Estimates, from a fitted model

# ML-estimated highest phonon frequency [THz]; ML-estimated thermal conductivity [W/(m K)]
Fe$_{0.99}$O$_{0.5}$Se$_{0.5}$: 15.5 3.98
NbRbSi3O9: 34.7 2.24
RbBaSb: 3.67 0.81
Ba$_{3}$Co$_{2}$O$_{6}$: 18.6 1.66
SmMnH$_{3}$SeO$_{7}$: 61.9 1.56
Nd$_{4}$Se$_{3}$Br$_{6}$: 5.87 0.78
BaSb$_{2}$N$_{4}$: 27.9 3.91
KNaPb$_{5}$: 4.23 15.9
Mg$_{0.1}$Cd$_{0.9}$Te: 6.97 2.11
Cs$_{1.8}$K$_{0.2}$PtBr$_{4}$: 6.85 0.60
La2Li0.6Cu0.4O4: 19.7 2.29
SrNdGaO4 (I4/mmm): 19.8 3.06
FeGeP$_{3}$O$_{11}$: 38.0 3.93
ZrCo$_{3}$S$_{3}$: 12.1 2.76
TbYb3Br3Cl9: 9.00 0.92
CuCeSn$_{4}$S$_{8}$: 10.6 0.79
CaReH$_{9}$: 62.6 2.55
LiCaP (P-62m, #189): 12.0 4.81
Mg$_{6}$ZnO$_{8}$: 17.6 10.3
ZnGeAg$_{2}$: 5.01 36.2
NaYbTe$_{2}$: 4.40 1.26
GeSe$_{0.15}$S$_{1.85}$O$_{6}$: 34.0 3.44
V2FeH6NO8: 83.3 1.60
Ba2AgSb3: 4.58 1.19
Ba$_{2}$Ni(IO)$_{2}$: 15.9 1.78
CsMn3ClO7: 25.9 2.29
La$_{2}$Ni$_{2}$Se$_{2}$O$_{3}$: 15.6 2.66
K2RhTe2: 6.54 1.19
barium thioaluminate (BaAl$_{2}$S$_{4}$): 15.7 1.95
SrLiMn$_{2}$NiF$_{9}$: 17.1 1.66
RbSeCO: 55.0 1.08
ZrV5Cl3O13: 29.5 2.50